Surrogate-model predictions

Pnnm CuSe2(101) on P4/nmm PaAs2(001) by ML-estimated r2SCAN+rVV10 → ideal work of separation 1.07 J/m2
V2GaC(0001) (P63/mmc)/TiAl(110) (P4/mmm) stack by ML-estimated r2SCAN+rVV10 → ideal work of separation 4.16 J/m2
CsF(100) (Fm-3m)/BN(0001) (P63/mmc) stack by ML-estimated r2SCAN+rVV10 → ideal work of separation 0.21 J/m2
Au(111) on Bi2O3(−101) (bismite structure) by ML-estimated r2SCAN+rVV10 (remark: this method failed a lab check: a work of adhesion's change between two substrates) → ideal work of separation 0.76 J/m2
FePt(001) (P4/mmm)/Li2AgSb(110) (F-43m) stack by ML-estimated r2SCAN+rVV10 (remark: this method failed a lab check: work of separation) → ideal work of separation 2.55 J/m2
PdHg(101) (P4/mmm)/MgF2(100) (P42/mnm) stack by ML-estimated r2SCAN+rVV10 (remark: this method failed a lab check: work of separation) → ideal work of separation 0.29 J/m2
Pb(001) on Ni2Si(210) by ML-estimated r2SCAN+rVV10 (remark: this method has passed no lab check, and failed one on pairs that react) → ideal work of separation 1.68 J/m2
I4/mmm Bi2O2Se(103) on R-3m CuRhO2(01-12) by ML-estimated r2SCAN+rVV10 → ideal work of separation 1.22 J/m2
R-3m KErS2(10-14) on Pm-3m TlBr(110) by ML-estimated r2SCAN+rVV10 → ideal work of separation 0.52 J/m2
Pm-3m VIr3(110) on Pnma CaTiO3(001) by ML-estimated r2SCAN+rVV10 (remark: this method failed a lab check: work of separation) → ideal work of separation 2.55 J/m2
CoAl(100) (Pm-3m)/B13C2(0001) (R-3m) stack by ML-estimated r2SCAN+rVV10 → ideal work of separation 5.15 J/m2
YGe3(010) (Cmcm)/Zr(0001) (P63/mmc) stack by ML-estimated r2SCAN+rVV10 → ideal work of separation 4.18 J/m2
TiGa3(101) (I4/mmm)/CsGeI3(11-20) (R3m) stack by ML-estimated r2SCAN+rVV10 (remark: this method failed a lab check: work of separation) → ideal work of separation 0.95 J/m2
BaMoO3(110) (Pm-3m)/SrHfO3(010) (Pnma) stack by ML-estimated r2SCAN+rVV10 (remark: this method failed a lab check: work of separation) → ideal work of separation 1.61 J/m2
Mo(110) on LaInO3(100) (orthorhombic perovskite structure) by ML-estimated r2SCAN+rVV10 (remark: this method failed a lab check: a work of adhesion's change between two substrates) → ideal work of separation 2.53 J/m2
CaSnO3(010) (Pnma)/Rb2Se3(010) (Cmc21) stack by ML-estimated r2SCAN+rVV10 → ideal work of separation 0.81 J/m2
Au(001) on Bi2O3(−101) by ML-estimated r2SCAN+rVV10 (remark: this method failed a lab check: a work of adhesion's change between two substrates) → ideal work of separation 0.81 J/m2
Fm-3m Ni(100) on P4/mmm PdHg(101) by ML-estimated r2SCAN+rVV10 → ideal work of separation 3.28 J/m2
LuNbO4(010) (C2/c)/InN(10-10) (P63mc) stack by ML-estimated r2SCAN+rVV10 → ideal work of separation 0.79 J/m2
Pnma LaInO3(100) on P21/c HfO2(10-1) by ML-estimated r2SCAN+rVV10 → ideal work of separation 1.64 J/m2
Mg(0001) (P63/mmc)/CaTiO3(010) (Pnma) stack by ML-estimated r2SCAN+rVV10 (remark: this method failed a lab check: work of separation) → ideal work of separation 1.18 J/m2
KO(010) (Cmce)/SrHCl(001) (P4/nmm) stack by ML-estimated r2SCAN+rVV10 → ideal work of separation 0.18 J/m2
Ir(001) on Ta2B(101) by ML-estimated r2SCAN+rVV10 (remark: this method has passed no lab check, and failed one on pairs that react) → ideal work of separation 6.16 J/m2
LaPb3(100) (Pm-3m)/ErAuSn(110) (F-43m) stack by ML-estimated r2SCAN+rVV10 (remark: this method failed a lab check: work of separation) → ideal work of separation 1.72 J/m2